We used a machine-learned model to estimate what the named method would give for every value below; these are not calculations or measurements. Some random noise has been added.

ML-estimated HSE06 predicts the binding energy for silicon with a single W atom replacing Si sitting right next to the Au interstitial (remark: all defects neutral) to be 3.1 eV.
ML-estimated HSE06 puts the defect binding energy (pair and separate parts all uncharged, positive means bound) for substitutional Zr on the Ge site and Cr at a site normally held by Ge on neighbouring sites in Ge at 1.2 eV.
The value we adopt for the ML-estimated HSE06 neutral complex binding energy of an extra Co atom between lattice sites in the first coordination shell of an extra Zr atom between lattice sites in Ge (Fd-3m) is 1.03 eV.
Checked the ML-estimated HSE06 binding energy of the added interstitial for the complex formed when the Hf interstitial joins the MgV complex in silicon (remark: all defects neutral) and got about 3.2 eV.
We consider a defect pair in SiGe, ordered as zinc blende (the real alloy is random) with an interstitial N atom next to substitutional Ga on the Si site, for which the ML-estimated HSE06 binding energy (energy released when two neutral defects form a neutral pair) is about 0.9 eV.
The ML-estimated HSE06 value of the complex binding energy (sum of the two neutral formation energies minus that of the neutral pair) for the nearest-neighbour configuration of the Al interstitial and an extra Li atom between lattice sites in SiGe (F-43m) is 0.9 eV.
